Estimated by a model fitted to DFT

We ran estimated r²SCAN+rVV10 on P-4m2 InGaSb2(001) [zincblende (100)] on Pna21 ZnCl2(010) and found that its work per unit area to separate the interface into two free surfaces is 0.7 J m⁻².
We ran estimated r²SCAN+rVV10 on I4/mcm W5Si3(110) on P42/nmc HfO2(101) (remark: this method failed a lab check: work of separation) and found that its work per unit area to separate the interface into two free surfaces is 1.5 J m⁻².
We ran estimated r²SCAN+rVV10 on a film of tetragonal KAlF4(001) on fluorite CaF2(110) and found that its work per unit area to separate the interface into two free surfaces is 0.2 J m⁻².
We ran estimated r²SCAN+rVV10 on a film of tetragonal Pb2ZrTiO6(110) [perovskite (100)] on cubic BaSnO3(100) and found that its work per unit area to separate the interface into two free surfaces is 2.7 J m⁻².
We ran estimated r²SCAN+rVV10 on a film of trigonal Ti2O(10-10) on orthorhombic Zr3AlN(001) and found that its work per unit area to separate the interface into two free surfaces is 3.7 J m⁻².
When a film of bcc Li(110) on orthorhombic LaOS(201) is calculated with estimated r²SCAN+rVV10 (remark: this method failed a lab check: work of separation), the work per unit area to separate the interface into two free surfaces is 2.1 J m⁻².
We ran estimated r²SCAN+rVV10 on a film of cubic FeCo(110) on hexagonal Zr5Ge3(0001) and found that its work per unit area to separate the interface into two free surfaces is 3.5 J m⁻².
We ran estimated r²SCAN+rVV10 on a film of cubic Ni3Ge(110) on SiO2(110) [I-42d] (remark: this method failed a lab check: work of separation) and found that its work per unit area to separate the interface into two free surfaces is 1.9 J m⁻².
When Pm-3m CsAu(110) on I4/mmm Pr2O2Te(103) is calculated with estimated r²SCAN+rVV10, the work per unit area to separate the interface into two free surfaces is 0.5 J m⁻².
We ran estimated r²SCAN+rVV10 on a film of tetragonal TaP(101) on trigonal CuScS2(11-20) (remark: this method failed a lab check: work of separation) and found that its work per unit area to separate the interface into two free surfaces is 1.4 J m⁻².
We ran estimated r²SCAN+rVV10 on a film of trigonal HfTe2(0001) on tetragonal Nb5Si3(110) and found that its work per unit area to separate the interface into two free surfaces is 1.7 J m⁻².
We ran estimated r²SCAN+rVV10 on Rh(001) on TiO2(110) (brookite structure) (remark: this method failed a lab check: a work of adhesion's change between two substrates) and found that its reversible work per unit area to separate the interface into two free surfaces is 1.6 J m⁻².